Calculated results with some random noise added

1. GaN, (Be_{i} + As_{N}) complex: approximate HSE06 hybrid DFT (remark: the host may rearrange around As_N–Be_i(0)) (+2/0) defect level below the bottom of the conduction band -0.21 eV
2. alpha-quartz SiO2 in P3221, Ga on Si's site next to S on O's site: approximate HSE06 hybrid DFT (0/-1) defect level below the bottom of the conduction band 5.37 eV